Surrogate-model predictions

According to estimated r²SCAN+rVV10, the TmTl(111) (Pm-3m)/BeO(10-10) (P6_3mc) interface (remark: this method failed a lab check: work of separation) has a work per unit area to separate the interface into two free surfaces of 1.48 J/m². At the estimated r²SCAN+rVV10 level, the Pb3O4(100) (Pbam)/AlGaAs2(100) (P-4m2) [zincblende (110)] interface shows a work per unit area to separate the interface into two free surfaces of 1.48 J/m².